Estimated by a model fitted to DFT

crystal; system; method; hopping barrier for long-range diffusion [eV]
SiC; interstitially diffusing Zn with charge 0, 3C; ML-predicted r2SCAN; 1.4